Estimates from a network trained on simulations for known or invented materials (not first-principles results).

Calculations on Ca8Sr (I4/mmm) with ML-r²SCAN yield an elastic constant (C44) of 18.1 GPa.
Calculations on SnGaBi2 (I-42d) with ML-r2SCAN+rVV10 yield an elastic constant (C44) of 11.0 GPa.
Calculations on Sc4Zn20Ni3Rh (P-42m) with ML-r²SCAN yield an elastic constant (C44) of 55.8 GPa.
Calculations on ScRh2Si2 (I4/mmm) with ML-r²SCAN yield an elastic constant (C44) of 78.1 GPa.
With ML-r²SCAN, we obtain for SrC5Si7 (Imm2) an elastic constant (C44) of 104.7 GPa.
With ML-r²SCAN, we obtain for Dy3Ni13Mn2 (P6/mmm) an elastic constant (C44) of 71.8 GPa.
Calculations on AgCrNi2Se6 (C2) with ML-r2SCAN+rVV10 yield an elastic constant (C44) of 21.2 GPa.
With ML-r²SCAN, we obtain for YPa3Rh4 (R-3m) an elastic constant (C44) of 31.0 GPa.
Calculations on TaZn12 (Im-3) with ML-r²SCAN yield an elastic constant (C44) of 52.6 GPa.
Calculations on ZrCu2 (P63/mmc) with ML-r²SCAN yield an elastic constant (C44) of 49.1 GPa.
With ML-r2SCAN+rVV10, we obtain for Cd5GeAs2S4 (P-4m2) an elastic constant (C44) of 26.3 GPa.
With ML-r²SCAN, we obtain for CaMnRuC2 (I-4m2) an elastic constant (C44) of 19.3 GPa.
Calculations on LiMgAsO4 (I-4) with ML-r²SCAN yield an elastic constant (C44) of 32.6 GPa.
With ML-r²SCAN, we obtain for PbSc2Ag4 (P2/m) an elastic constant (C44) of 31.7 GPa.
Calculations on YRh3 (Pm-3m) with ML-r²SCAN yield an elastic constant (C44) of 99.9 GPa.
With ML-r²SCAN, we obtain for PrIrZn5 (P4/mmm) an elastic constant (C44) of 48.4 GPa.
With ML-r²SCAN, we obtain for ZrFe2Cu (I4/mmm) an elastic constant (C44) of 63.3 GPa.
With ML-r2SCAN+rVV10, we obtain for Bi3Te4O10F5 (C2) an elastic constant (C44) of 25.4 GPa.
Calculations on La8CrIn2 (C2/m) with ML-r²SCAN yield an elastic constant (C44) of 22.0 GPa.
Calculations on Ba4Ag2O7 (P21/c) with ML-r2SCAN+U yield an elastic constant (C44) of 36.8 GPa.
With ML-r2SCAN+rVV10, we obtain for Sr2SnSb2 (Cmc21) an elastic constant (C44) of 14.7 GPa.
Calculations on LaAlS3 (I4cm) with ML-r²SCAN yield an elastic constant (C44) of 32.0 GPa.
Calculations on Y4NiS3 (P2/c) with ML-r²SCAN yield an elastic constant (C44) of 55.6 GPa.
With ML-r²SCAN, we obtain for Si8SnGe3Pd36 (P63/m) an elastic constant (C44) of 62.3 GPa.